Surrogate-model predictions

At the surrogate r2SCAN level, Co_int with charge +1 in SiC [P63mc] (4H) shows a migration barrier of 2.22 eV. At the estimated HSE06 level, Mn replacing a Mo atom beside a Ga_Mo substitution in 2H-MoS2 [P63/mmc] shows a binding energy at E_F = the valence band's top of 0.33 eV.